Estimates for ideal, clean interfaces

{"formula": "rhombohedral LaAlO3(01-12)/HoN(100)", "xc": "ML-r2SCAN+rVV10", "work of separation per unit area [J/m^2]": 1.07}
{"formula": "cubic LaAlO3(110)/Bi2GeO5(100)", "xc": "ML-r2SCAN+rVV10", "work of separation per unit area [J/m^2]": 1.25}
{"formula": "ZrSi2(010)/ZnAl2S4(100)", "xc": "ML-r2SCAN+rVV10", "remark": "this method failed a lab check: work of separation", "work of separation per unit area [J/m^2]": 1.97}
{"formula": "NiSi2(111)/BaBr2(100)", "xc": "ML-r2SCAN+rVV10", "remark": "this method failed a lab check: work of separation", "work of separation per unit area [J/m^2]": 0.39}